compound; space group; method; optical reflectivity R at 650 nm [%]
Sr5YMg6; Cmmm, no. 65; ML-DFT-r2SCAN; 52.8
BaMgPdSn2; P4/nmm, no. 129; ML-DFT-r2SCAN; 47.6
Sn6Pb5O; C2/m, no. 12; ML-DFT-r2SCAN; 71.3
HfScAgC; Cmcm, no. 63; ML-DFT-r2SCAN; 48.4
NiAl3Se8; C2/m; ML-r2SCAN+rVV10; 34.4
Sr8Cr4Si3P3C6; I4/mmm; ML-DFT-r2SCAN; 36.1
SrRh2IrAu4; R-3m; ML-DFT-r2SCAN; 59.8
PrMg2Pt2; P4/mmm, no. 123; ML-DFT-r2SCAN; 61.6
Sc9In8Pd3Rh16; P63/mmc; ML-DFT-r2SCAN; 56.7
CaNi2Hg; Pmma, no. 51; ML-DFT-r2SCAN; 60.4
MgPtZn2; Cmcm, no. 63; ML-DFT-r2SCAN; 74.8
Sc3Ni2Pt; P4/mmm, no. 123; ML-DFT-r2SCAN; 49.6